Ti2Zn [I4/mmm], Zn and Ti on each other's sites, charge: 0 by ML-r²SCAN -> energy cost of swapping two nearby atoms 1.02 eV
MgMnO2 [R-3m], pair of Mn_Mg and Mg_Mn antisite defects, charge: 0 by ML-r²SCAN -> energy cost of swapping two nearby atoms 0.84 eV
In2AlSb3 [I-4m2], pair of Al_In and In_Al antisite defects, charge: 0 by ML-r2SCAN+rVV10 -> energy cost of swapping two nearby atoms -0.03 eV
HNbNiO4 [Imma], pair of Nb_H and H_Nb antisite defects, charge: 0 by ML-r²SCAN -> energy cost of swapping two nearby atoms 2.76 eV
ordered Sr3In0.5Al0.5 [I4/mmm], pair of Sr_In and In_Sr antisite defects, charge: 0 by ML-r²SCAN -> energy cost of swapping two nearby atoms 0.99 eV
C9H8N3O5SV [P21/m], S–V exchange defect, charge: 0 by ML-r²SCAN -> energy cost of swapping two nearby atoms 3.02 eV
ordered Hg0.5Zn0.5Te [I-42d], pair of Zn_Hg and Hg_Zn antisite defects, charge: 0 by ML-r2SCAN+rVV10 -> energy cost of swapping two nearby atoms 0.09 eV
Mn3P [Cmcm], P and Mn on each other's sites, charge: 0 by ML-r²SCAN -> energy cost of swapping two nearby atoms 2.86 eV
PrHfMnCr2SnB6 [Cm], pair of Mn_Sn and Sn_Mn antisite defects, charge: 0 by ML-r²SCAN -> energy cost of swapping two nearby atoms 1.47 eV
Ir2FeAl [Fm-3m], Al and Fe on each other's sites, charge: 0 by ML-r²SCAN -> energy cost of swapping two nearby atoms 0.16 eV
Y5Ge3 [P63/mcm], pair of Ge_Y and Y_Ge antisite defects, charge: 0 by ML-r²SCAN -> energy cost of swapping two nearby atoms 5.59 eV
MgTi2O5 [Cmcm], pair of Mg_Ti and Ti_Mg antisite defects, charge: 0 by ML-r²SCAN -> energy cost of swapping two nearby atoms 0.53 eV